Surrogate-model predictions for materials that may not exist

At the ML-r2SCAN+rVV10 with HSE06 band edges level, Au(110)/Cu2CdSnTe4(001) (remark: this method failed a lab check) shows an n-type barrier height of 0.1 eV.
According to ML-r2SCAN+rVV10 with HSE06 band edges, Hf2S(0001)/InP(110) (remark: this method failed a lab check) has an n-type barrier height of 0.3 eV.
At the ML-r2SCAN+rVV10 with HSE06 band edges level, TaB(010)/NbBO4(110) (remark: this method failed a lab check) shows an n-type barrier height of 0.6 eV.
According to ML-r2SCAN+rVV10 with HSE06 band edges, P-6m2 NbN(10-10) on P63mc CdSe(11-20) (remark: this method failed a lab check) has an n-type barrier height of 0.6 eV.
According to ML-r2SCAN+rVV10 with HSE06 band edges, Fm-3m TaN(100) on Imma Zn2SnO4(100) [spinel (110)] (remark: this method failed a lab check) has an n-type barrier height of -0.1 eV.
At the ML-r2SCAN+rVV10 with HSE06 band edges level, SiTe2(0001)/RbLaS2(0001) (remark: this method failed a lab check) shows an n-type barrier height of 3.1 eV.
At the ML-r2SCAN+rVV10 with HSE06 band edges level, FeCo(110)/Cu2O(110) (remark: this method failed a lab check) shows an n-type barrier height of 1.0 eV.
At the ML-r2SCAN+rVV10 with HSE06 band edges level, I4/mcm Pt3Ge(112) on P-43m Cu3VSe4(110), fit 2 (remark: this method failed a lab check) shows an n-type barrier height of 0.9 eV.
According to ML-r2SCAN+rVV10 with HSE06 band edges, Pnma Ni2Si(101) on Fm-3m CaSe(100) (remark: this method failed a lab check) has an n-type barrier height of 1.0 eV.
At the ML-r2SCAN+rVV10 with HSE06 band edges level, AuSn4(001)/K2SiF6(110) (remark: this method failed a lab check) shows an n-type barrier height of 3.9 eV.
At the ML-r2SCAN+rVV10 with HSE06 band edges level, ZrMo2(110)/AlGaN2(100) [wurtzite (11-20)] (remark: this method failed a lab check) shows an n-type barrier height of 1.7 eV.
At the ML-r2SCAN+rVV10 with HSE06 band edges level, Ag2F(10-10)/Y3GaO6(110), coincidence cell 2 (remark: this method failed a lab check) shows an n-type barrier height of 3.2 eV.
At the ML-r2SCAN+rVV10 with HSE06 band edges level, YB2(11-20)/TiO2(100) [P42/mnm] (remark: this method failed a lab check) shows an n-type barrier height of 0.4 eV.
At the ML-r2SCAN+rVV10 with HSE06 band edges level, LiTl(111)/MgAl2O4(110) (remark: this method failed a lab check) shows an n-type barrier height of 2.7 eV.
At the ML-r2SCAN+rVV10 with HSE06 band edges level, Ru2B3(10-12)/NdNbO4(110) (remark: this method failed a lab check; 4f levels left out) shows an n-type barrier height of 1.9 eV.
At the ML-r2SCAN+rVV10 with HSE06 band edges level, TiRu(110)/GaSb(110) (remark: this method failed a lab check) shows an n-type barrier height of 0.3 eV.